Estimates, from a fitted model

# ML-estimated E_g [eV]; ML-estimated incompressibility [GPa]; ML-estimated total thermal conductivity [W/m·K]
Sn0.55Ge0.45O2 = 3.96 223 38.7
Rb9Nb3Se14S2 = 1.89 15.7 0.58
Na<sub>6</sub>Li<sub>8</sub>N<sub>2</sub>O<sub>9</sub>F<sub>2</sub> = 3.58 40.7 1.73
SiGa4C4 (P63mc) = 2.06 155 10.1
WSe<sub>1.24</sub>Te<sub>0.76</sub> = 1.27 46.1 13.3
InTeCl = 2.37 21.2 1.08
Ba<sub>2</sub>CeP<sub>2</sub>S<sub>7</sub> = 2.70 36.9 0.85
As<sub>4</sub>Se<sub>3</sub> = 1.49 20.0 1.27
Zn<sub>2</sub>SiTeO<sub>7</sub> = 4.42 111 2.82
K<sub>4</sub>H<sub>3</sub>ClO<sub>3</sub> = 5.33 18.7 2.02
Hg3PSe4Br = 2.25 28.5 0.395
Mg<sub>11</sub>Zn<sub>5</sub>S<sub>30</sub> = 3.11 72 3.06
Ca<sub>3</sub>As<sub>2</sub> = 1.56 44.5 2.84
ScCsBP<sub>2</sub>HO<sub>9</sub> = 6.47 56 2.20
Cu1.92O0.9Br0.009N0.171 = 2.35 99 2.35
Bi<sub>2</sub>Rb<sub>3</sub>Cl<sub>9</sub> = 3.02 15.3 0.375
Ba<sub>3</sub>N<sub>2</sub> = 0.82 36.7 1.12
Sr4Ge3Cl2O9 = 4.78 68 2.29
Be<sub>0.97</sub>Cu<sub>0.03</sub>O (P6<sub>3</sub>mc) = 5.84 203 85
Sn<sub>0.12</sub>Sr<sub>0.88</sub>Se = 2.70 45.9 1.45
Ag<sub>2</sub>GeHgS<sub>4</sub> = 1.82 55 0.51
Ge<sub>0.95</sub>Sn<sub>0.05</sub>Se = 1.12 34.2 1.24
CuSiAgHgO<sub>4</sub> = 1.77 98 1.33
Ba2AsSbSe1.5S3.5 = 1.72 31.3 0.63